Estimates, from a fitted model

Columns: ML-estimated fundamental gap [eV]; ML-estimated volume per atom [Å³ per atom]; ML-estimated thermal conductivity λ [W/(m K)]; ML-estimated enthalpy of formation [eV/atom]
AlCoO3, 2.4, 8.56, 11, -2.36
K0.04Na0.96SbSe2, 1.4, 27.0, 0.8, -0.66
PdSiO3, 2.7, 12.60, 12, -2.08
Gd1.99Eu0.01O2Se, 3.6, 17.93, 5.2, -3.50
Zn0.14Cd0.86Te, 1.6, 32.7, 2.4, -0.52
CaMg2Te2, 1.9, 29.1, 3.3, -1.11
Tl2TiS3, 1.1, 24.4, 0.59, -0.92
Li2CdSiSe4, 2.8, 23.6, 1.7, -0.97
NaS3Sb, 2.1, 24.6, 1.2, -0.59
BaS4SiAg2, 2.4, 22.8, 0.54, -1.06
Ho3Fe2Ga3O12, 2.4, 11.63, 5.0, -2.76
Na3InGa2O6, 4.1, 12.26, 5.0, -2.10
GaAs0.95Sb0.05, 1.2, 23.0, 19, -0.39
LiCdN, 1.0, 11.94, 9, -0.21
K3SBr, 3.1, 35.3, 1.6, -1.55
Si0.92Ge0.08C3, 2.9, 10.32, 100, 0.05